# Approximate values from a learned model (not simulated directly)

[ML-r²SCAN+rVV10] Bi (bismuth) (R-3m), La as a dilute alloying solute: solution energy relative to the elemental solute = -1.31 eV
[ML-RPBE] K2NiSb2Zn (010) surface (Pna2_1): energy of hydrogen adsorption with the revised Perdew–Burke–Ernzerhof (RPBE) functional = 0.27 eV
[ML-r²SCAN with HSE06 band edges] TiRu/SiGe(001) stack (remark: this method failed a lab check): Schottky barrier Φn = 0.57 eV
[ML-r²SCAN+rVV10] (Al2O3)0.54(Y2O3)0.23(Ga2O3)0.17(P2O5)0.06 glass (remark: a learned potential made the glass): tensile modulus = 120 GPa
[ML-r2SCAN] K2U2O7 (C2/m): CBM effective mass = 9.0 m₀
[ML-r²SCAN+rVV10] Hf3Pu2S (P-3m1): plasma energy = 1.64 eV
[ML-r²SCAN+rVV10 with HSE06 band edges] P-3m1 Ag2BaS2(10-11) grown on Cmcm BaCu4S3(011): valence band offset Ev(film) − Ev(substrate) = -0.73 eV
[ML-HSE06] Na6MnO4 (P63mc), (10-12) surface, from the bulk band edges: ionization potential = 2.53 eV
[ML-r²SCAN+rVV10] Pm-3m KHgF3(100)/F-43m BP(110) interface (remark: this method failed a lab check): ideal work of separation = 2.32 J/m^2
[an ML model of a learned potential] amorphous Ge14Se86: density = 4.00 g/cm³
[ML-r²SCAN+rVV10] amorphous La52Y34Al14 oxide (remark: a learned potential made the glass): E_form = -3.68 eV/atom
[ML-r2SCAN] Sc7Ti4N12 (P1): modulus of elasticity in shear = 156 GPa
[ML-r2SCAN] MgPd5Zn2 (R-3m): modulus of elasticity in shear = 51 GPa
[ML-r²SCAN+rVV10 on a learned potential's paths] GaIn3P4 (P-43m), In hopping between interstitial positions, ion charge: 3, path: the easiest: migration barrier = 0.89 eV
[ML-r2SCAN] amorphous Ge23Sb7Se61Te9 (remark: a learned potential made the glass): static relative permittivity = 11.0
[ML-r2SCAN] amorphous Ni77Y10Ta7La6 (remark: a learned potential made the glass): E_form = -0.16 eV/atom
[ML-HSE06] FeNi7O48Ta16 (C2/m): estimated band gap = 2.69 eV
[ML-r2SCAN] ThIr (Cmcm), (111) surface: workfunction = 3.36 eV
[ML-r²SCAN with HSE06 band edges] Cd4Ga6MoO16 (I-43m), O-site vacancy, at the allowed chemical potentials that minimize its formation energy (remark: further charges may be stable): midgap formation energy = 0.11 eV
[ML-r²SCAN+rVV10] Be8Al8PS3 (R3m), (0001) surface: workfunction = 4.54 eV
[ML-r²SCAN+rVV10] Ag2CdGeSe4 (I-42m) (remark: without LO-TO splitting): top zone-centre optical mode = 271 1/cm
[ML-r²SCAN+rVV10] P-6m2 MoP(10-11)/P-31m Ta2N(0001) interface (remark: this method failed a lab check): ideal work of separation = 5.31 J/m^2
[ML-r2SCAN] NaHg2 (P6/mmm): K0 = 26.1 GPa
[ML-r²SCAN+rVV10] P6_3/mmc AlTi4N3(0001)/P6_3/mmc Li3As(0001) interface (remark: this method failed a lab check): ideal work of separation = 1.47 J/m^2
[ML-r2SCAN] amorphous Hf60Ta29Zr11 oxide (remark: a learned potential made the glass): static relative permittivity = 19.6
[ML-r2SCAN] Al5In2 (10-12) surface (P6_3/mmc): surface energy γ = 0.63 J/m^2
[ML-r²SCAN+rVV10] In2SSi (110) surface (I-42d): ionization potential = 5.24 eV
[ML-r²SCAN+rVV10] AlF2H5N2 (Pc): K0 = 53 GPa
[ML-r²SCAN+rVV10] AgCo2Mg2Se4Te3 (Cmcm): plasma energy = 2.55 eV
[ML-r2SCAN] Mg3O7Sn2 (Cmc2_1): mean κ_lat at 300 K with no phonon–isotope scattering (r2SCAN phonon BTE) = 6.5 W/(m K)
[ML-r²SCAN+U] Ba2Ni2O9RhSe9 (Pmn2_1): CBM effective mass = 8.0 m₀
[ML-r2SCAN] Co7MgNiSc7Sn6 (Pm): modulus of elasticity in shear = 56 GPa